1. ZrCu4Te4 (space group I-42m): ML-hybrid DFT (HSE06) electronic permittivity 9.0
2. amorphous La43Co42Ta15 oxide: ML-r²SCAN with HSE06's shift (remark: a learned potential made the glass; this method failed a lab check) estimated Tauc gap 4.21 eV
3. BaWO4(101)–Ag(111) interface: ML-r²SCAN+rVV10 (remark: this method failed a lab check) work of separation 0.42 J/m²
4. BeP2 (space group P21/c), (110) surface, from the bulk band edges: ML-DFT (r2SCAN) ionization energy 5.27 eV
5. CaFPN (space group P4/nmm): ML-DFT (r2SCAN) energy of formation -2.00 eV/atom
6. ZnCd7Te8 (space group F-43m), H interstitial defect: an ML model of the study of a defect (r²SCAN+rVV10, against HSE06's band edges) (remark: further charges may be stable) defect's formation energy in mid-gap, under the growth that favours it 1.92 eV
7. Y3IrSn (space group Cmcm): ML-DFT (r2SCAN) estimated band gap 0.00 eV
8. Cr3Se2S2 (space group C2/m): ML-DFT (r2SCAN) estimated band gap 0.00 eV
9. β-MnTe2O5: ML-r²SCAN+U bulk modulus 59 GPa
10. V4Al9Mg3LaBa (space group P2/m): ML-DFT (r2SCAN) energy of formation -0.22 eV/atom
11. amorphous Ga51Al49 oxide: ML-r²SCAN+rVV10 (remark: a learned potential made the glass) density 4.27 g/cm³
12. VSi2(0001)–Ru(0001) interface: ML-r²SCAN+rVV10 (remark: this method failed a lab check) work of separation 5.12 J/m²